Estimates for ideal, clean interfaces

| Formula | Functional | Remark | W_sep [J m-2] |
|---|---|---|---|
| LaRh(010) (Cmcm) on TmTl(100) (Pm-3m) | surrogate r2SCAN+rVV10 | - | 2.01 |
| Cr2AlC(10-10) (P63/mmc) on Cu(100) (Fm-3m) | surrogate r2SCAN+rVV10 | - | 2.36 |
| MnSb(10-10) (P63/mmc) on Ni3Si(111) (Pm-3m) | surrogate r2SCAN+rVV10 | - | 2.36 |
| P4/mmm TiAlN2(001) [rock salt (100)] on P4/nmm SrHCl(001) | surrogate r2SCAN+rVV10 | this method failed a lab check: work of separation | 0.63 |
| NdRhO3(100) (Pnma) on Th3P4(110) (I-43d) | surrogate r2SCAN+rVV10 | - | 2.8 |
| RuB2(110) (Pmmn) on SrPd2(100) (Fd-3m) | surrogate r2SCAN+rVV10 | - | 2.94 |
| ZnGeN2(010) (Pna21) on CaZnF4(001) (I41/a) | surrogate r2SCAN+rVV10 | - | 1.94 |
| Ni(110) (Fm-3m) on NbN(100) (Fm-3m) | surrogate r2SCAN+rVV10 | - | 2.62 |